At the ML-HSE06 level, Mg16Hf7TcO32 (C2/m) shows an ε_∞ of 3.26.

According to ML-r²SCAN, Sr3WO6 (P21/c) has a high-frequency dielectric constant ε_∞ (r2SCAN) of 3.93.

According to ML-HSE06, MgOsF6 (R-3, No. 148) has an ε_∞ of 2.32.

At the ML-r²SCAN level, Cd4ZnS5 (R3m) shows a high-frequency dielectric constant ε_∞ (r2SCAN) of 5.51.